- orthorhombic Au1 Sc1 Zn2 (Pmmn): ML-r²SCAN Debye temperature TD 262 K
- trigonal Co1 Ge1 O6 Sb1 (P-31c): ML-r2SCAN+U hole density-of-states effective mass 6.0 m_0
- Fm-3m NaF(100)/Fm-3m VN(100) interface: ML-r2SCAN+rVV10 shortest interfacial contact distance 2.23 Å
- GaSb/Al0.25Ga0.75As0.5Sb0.5 heterojunction grown on GaSb(110): ML-HSE06 with spin–orbit coupling estimated bandgap of Al0.25Ga0.75As0.5Sb0.5 0.476 eV
- tetragonal Ga1 Nb2 Pd2 Sb1 (I-42d): ML-r²SCAN total infrared intensity 1777 km/mol
- monoclinic Cd1 Hg1 Se6 Zn4 (Cc): ML-r2SCAN+rVV10 shifted to the HSE06 gap threshold energy for direct absorption of 10 per micrometer 3.00 eV
- KI3O8 (P-4): ML-r²SCAN maximum e31,f of a clamped film 0.79 C m⁻²
- orthorhombic Al3 Ba1 Zn1 (C222): ML-r²SCAN bulk modulus (K) 53 GPa
- tetragonal Ag1 O1 Sc1 Y2 (P4/mmm): ML-r²SCAN (remark: probably metallic, and in good metals electrons carry most of the heat) minimum lattice contribution to the thermal conductivity 0.86 W/m-K
- tetragonal barium ditelluride (I4/mcm), F(Te), in the growth that favours it most: ML-r2SCAN+rVV10 with HSE06 band edges (remark: further charges may be stable) formation energy E_f of the defect with charge -1 for a Fermi level at the top of the valence band 1.73 eV
- ScHf2 (Cmmm): ML-r²SCAN plasma frequency along the direction where it is lowest 2.72 eV
- trigonal Bi1 H1 K1 Na1 (P3m1): ML-r2SCAN+rVV10 hole density-of-states effective mass 2.47 m_0
- hexagonal Ga1 Hf3 In2 (P63/mmc): ML-r²SCAN Debye temperature TD 276 K
- orthorhombic niobium(V) oxychloride (Cmcm), at 300 K: ML-r2SCAN+rVV10 lattice thermal conductivity κl in the c direction 9.7 W/m-K
- orthorhombic Br3 Cs1 S1 (Pmc21): ML-r2SCAN+rVV10 shifted to the HSE06 gap direct absorption coefficient at 589 nm 0.0 per μm
- tetragonal Ba1 In6 Rh1 (P4/mmm): ML-r²SCAN DOS(EF) 0.356 per eV per atom